Estimated by a model fitted to DFT

With ML-estimated HSE06, we obtain for a K–Hf defect pair (K_i–Hf_i) in hafnium zirconate in #7 (long-range-ordered alloy) a binding energy for Hf_i′′ + K_i• → (Hf_i–K_i)′ (positive if bound) of 0.72 eV. With surrogate HSE06, we obtain for Y on Ga's site next to Zn on Ga's site in wurtzite GaN in P63mc a binding energy for p-type limit, E_F = E_v (positive if bound) of 0.12 eV. Calculations on a Na–As defect pair (NaSi–AsSi) in 4H-carborundum with ML-HSE06 yield a binding energy for neutral defects (positive if bound) of 2.94 eV. Calculations on a Ti–Sn defect pair (TiMg–SnMg) in B1 magnesia with estimated HSE06 yield a binding energy for neutral defects (positive if bound) of 0.37 eV. With ML-HSE06, we obtain for a Be–Sc defect pair (Be_i–Sc_Si) in diamond cubic elemental silicon in #227 a binding energy for Sc_Si′ + Be_i•• → (Sc_Si–Be_i)• (positive if bound) of 1.53 eV. With ML-predicted HSE06, we obtain for an O–Cr defect pair (O_i–Cr_i) in beta-trisilicon tetranitride in #176 a binding energy for Cr_i• + O_i′ → (Cr_i–O_i)× (positive if bound) of 2.66 eV. With ML-estimated HSE06, we obtain for a C–Al defect pair (CO–AlSn) in rutile stannic oxide in #136 a binding energy for Al_Sn′ + C_O•••• → (Al_Sn–C_O)••• (positive if bound) of 2.7 eV. With ML-predicted HSE06, we obtain for a Sr–C defect pair (SrGa–CGa) in β-gallia in #12 a binding energy for C_Ga• + Sr_Ga• → (C_Ga–Sr_Ga)•• (positive if bound) of 1.16 eV. With ML-predicted HSE06, we obtain for a Na–La defect pair (NaCu–LaCu) in cuprite (dicopper oxide) a binding energy for La_Cu× + Na_Cu× → (La_Cu–Na_Cu)× (positive if bound) of 0.18 eV. With surrogate HSE06, we obtain for Ca on In's site next to F on O's site in bixbyite In2O3 in Ia-3 a binding energy for E_F = E_v + E_g/2 (positive if bound) of 0.73 eV. Calculations on Sc on Ga's site next to Si on Ga's site in zinc-blende GaP in F-43m with ML-HSE06 yield a binding energy for Sc_Ga× + Si_Ga• → (Sc_Ga–Si_Ga)• (positive if bound) of 0.05 eV. Calculations on Na on Mo's site next to interstitial H in 2H-MoS2 in P63/mmc with ML-predicted HSE06 yield a binding energy for p-type limit, E_F = E_v (positive if bound) of 1.32 eV. Calculations on a Sn–Fe defect pair (SnZn–FeZn) in zincite (zinc(II) oxide) with ML-predicted HSE06 yield a binding energy for Fe_Zn• + Sn_Zn•• → (Fe_Zn–Sn_Zn)••• (positive if bound) of -0.77 eV. Calculations on a vacancy–Ti defect pair (VIn–TiZn) in indium gallium zinc oxide in #10 (long-range-ordered alloy) with ML-predicted HSE06 yield a binding energy for Ti_Zn•• + V_In′′ → (Ti_Zn–V_In)× (positive if bound) of 1.65 eV. Calculations on a Cu–Cd defect pair (Cu_i–Cd_In) in cubic indium(III) phosphide in #216 with ML-predicted HSE06 yield a binding energy for neutral defects (positive if bound) of 1.83 eV. With ML-predicted HSE06, we obtain for Mg on Si's site next to interstitial H in HfSiO4 in I41/amd a binding energy for neutral defects (positive if bound) of 5.93 eV. With ML-estimated HSE06, we obtain for a Be–Na defect pair (Be_i–Na_Y) in bixbyite yttrium(III) oxide a binding energy for Na_Y× + Be_i•• → (Na_Y–Be_i)•• (positive if bound) of 0.59 eV. Calculations on a defect pair of interstitial vanadium and Sc on a lattice site in carbon in #227 with ML-estimated HSE06 yield a binding energy for Sc_C′ + vanadium_i• → (Sc_C–vanadium_i)× (positive if bound) of 2.78 eV. With ML-HSE06, we obtain for a Ta–Mg defect pair (TaLa–MgLa) in hexagonal lanthanum(III) oxide in #164 a binding energy for Mg_La′ + Ta_La′′ → (Mg_La–Ta_La)′′′ (positive if bound) of 0.06 eV. With ML-predicted HSE06, we obtain for a Zn–Nb defect pair (ZnAl–NbAl) in w-aluminium nitride a binding energy for p-type limit, E_F = E_v (positive if bound) of 0.16 eV. With surrogate HSE06, we obtain for Au on Si's site next to interstitial Li in zinc-blende SiGe in F-43m (an ordered alloy) a binding energy for Au_Si′′ + Li_i• + e⁻ → (Au_Si–Li_i)′′ (positive if bound) of 0.96 eV. With ML-HSE06, we obtain for La on B's site next to Si on B's site in cubic BAs in F-43m a binding energy for La_B× + Si_B• → (La_B–Si_B)• (positive if bound) of -0.04 eV. With surrogate HSE06, we obtain for a Cu–Cl defect pair (Cu_i–Cl_Sb) in zincblende gallium(III) antimonide in #216 a binding energy for p-type limit, E_F = E_v (positive if bound) of -0.29 eV. Calculations on a vacancy–Sn defect pair (VN–SnSi) in disilicon dinitride oxide in #36 with ML-predicted HSE06 yield a binding energy for Sn_Si× + V_N× → (Sn_Si–V_N)× (positive if bound) of 2.02 eV.